# Surrogate-model predictions (not first-principles results)

Within ML-r2SCAN meta-GGA, ScZrCu6 (#25) is found to have a predicted band gap of 0.00 eV.

Within ML-r2SCAN meta-GGA, Nb3Co3IrS8 (#62) is found to have a predicted band gap of 0.00 eV.